Calculated results with some random noise added

{"formula": "zinc-blende CdTe", "sg": "F-43m", "case": "single In atom replacing Cd paired with substitutional In on the Cd site at nearest-neighbour distance", "xc": "approximate HSE06", "binding energy of the neutral pair [eV]": -0.31}
{"formula": "wurtzite GaN", "case": "Zn on the Ga sublattice with Ga at an interstitial site as its nearest neighbour", "xc": "approximate HSE06", "remark": "Zn_Ga–Ga_i(+2) has rearranged away from the named sites", "binding energy (positive if they attract) (Zn_Ga(-1) + Ga_i(+3) → Zn_Ga–Ga_i(+2)) [eV]": 2.98}
{"formula": "α-Al2O3", "case": "Mg substituting for Al paired with Y in place of one Al atom", "xc": "approximate HSE06", "binding energy for E_F pinned at the conduction band's bottom [eV]": -0.1}
{"formula": "baddeleyite (ZrO2)", "case": "Ca on Zr's site next to Ge on Zr's site", "xc": "approximate HSE06", "association energy for Ca_Zr(-2) + Ge_Zr(0) → Ca_Zr–Ge_Zr(-2) [eV]": 0.4}
{"formula": "diamond cubic Si", "sg": "Fd-3m", "case": "interstitial Ni atom immediately neighbouring a single S atom replacing Si", "xc": "approximate HSE06", "energy released by the reaction S_Si(0) + Ni_i(0) → S_Si–Ni_i(0) [eV]": 0.99}
{"formula": "low quartz (SiO2)", "case": "hafnium substituting for silicon next to a vacant silicon site", "xc": "approximate HSE06", "remark": "Hf_Si–v_Si can rearrange into a lower defect", "energy released by the reaction Hf_Si(0) + v_Si(0) → Hf_Si–v_Si(0) [eV]": 2.62}
{"formula": "monoclinic HfO2", "case": "In on Hf's site next to a vacancy of O", "xc": "approximate HSE06", "binding energy associated with In_Hf(-1) + v_O(-1) → In_Hf–v_O(-2) [eV]": 1.57}
{"formula": "bixbyite In2O3", "sg": "Ia-3", "case": "C on O's site next to Mo on In's site", "xc": "approximate HSE06", "remark": "a level of C_O–Mo_In may be missing", "neutral binding energy [eV]": 2.79}
{"formula": "4H-SiC", "sg": "#186", "case": "complex of a C monovacancy and a vanadium dopant on a Si site", "xc": "approximate HSE", "E_bind for p-type limit, EF = Ev (isolated defects minus complex) [eV]": -0.38}
{"formula": "hafnon, HfSiO4", "case": "complex of substitutional F on the O sublattice and N in place of one O atom", "xc": "approximate HSE06", "equilibrium binding energy at mid-gap [eV]": 0.93}
{"formula": "HfZrO4", "sg": "Pc", "case": "W at a site normally held by Hf next to F on the O sublattice, an ordered alloy", "xc": "approximate HSE06", "remark": "some electrons of F_O–W_Hf(-5) may be the host's own; F_O–W_Hf(-5) may not be converged; some electrons of W_Hf(-4) may be the host's own", "binding energy for F_O(-1) + W_Hf(-4) → F_O–W_Hf(-5) [eV]": 0.68}
{"formula": "w-AlN", "case": "scandium at an aluminum site paired with yttrium replacing an aluminum atom", "xc": "approximate HSE06", "binding energy (positive if they attract) (Fermi level at the valence band's top) [eV]": -0.23}
{"formula": "diamond-cubic Ge", "case": "Al on the Ge sublattice next to As at a site normally held by Ge", "xc": "approximate HSE06", "fixed-charge binding energy for Al_Ge(-1) + As_Ge(+1) → Al_Ge–As_Ge(0) [eV]": 0.76}
{"formula": "tetragonal SnO", "case": "nearest-neighbor pair of a H interstitial and substitutional Na on the Sn sublattice", "xc": "approximate HSE06", "pair binding energy for a Fermi level at the conduction band's bottom [eV]": 0.55}
{"formula": "zinc-blende SiGe", "case": "B occupying one Ge site as a nearest neighbour of a single B atom replacing Ge, an ordered alloy", "xc": "approximate HSE06", "fixed-charge binding energy for B_Ge(-1) + B_Ge(-1) → B_Ge–B_Ge(-2) [eV]": -0.6}
{"formula": "zinc-blende GaAs", "sg": "F-43m", "case": "In occupying one Ga site next to Sn on the Ga sublattice", "xc": "approximate HSE06", "binding energy (positive if they attract) (between neutral defects) [eV]": 0.04}